Surrogate-model predictions for materials that may not exist (not simulated directly).

Compound & Symmetry & Theory & Interband ε2 (0.5 eV) \\
\hline
Zn2AgLi8 & Immm & ML-r²SCAN & 82 \\
CaZrAl4Zn2Co6 & P31m & ML-r²SCAN & 53 \\
Pt2PdN & Pmmn & ML-r²SCAN & 87 \\
Pt5Ni5V2 & P4/mmm & ML-r²SCAN & 121 \\
VAgPd2 & P4/mmm & ML-r²SCAN & 80 \\
In3IrSr2 & Im-3m & ML-r²SCAN & 47 \\
CuNi6Co & P4/mmm & ML-r²SCAN & 66 \\
Sr2ZnIn3Al4 & P-1 & ML-r²SCAN & 38.6 \\
Zn2Au2Sn2Sr & P21/m & ML-r²SCAN & 64 \\
NRh4Ni12 & Im-3 & ML-r2SCAN+rVV10 & 128 \\
Fe5PtAl2 & P-4m2 & ML-r²SCAN & 53 \\
In6RhMg2Sc2 & P4/mmm & ML-r²SCAN & 54 \\